Neural-network predictions for possibly hypothetical materials (not calculations).

Compound, Space group, System, Functional, Remark, E(+/0) - E_VBM [eV]
Mg2HgS3, Fdd2, Fe atom occupying a Mg lattice site (Fe_Mg), ML-HSE06 hybrid DFT, further charges may be stable, 1.11
PZT 50/50, P1, antisite Ti on the Pb sublattice (Ti_Pb), ML-DD-RSH-CAM, further charges may be stable, 3.45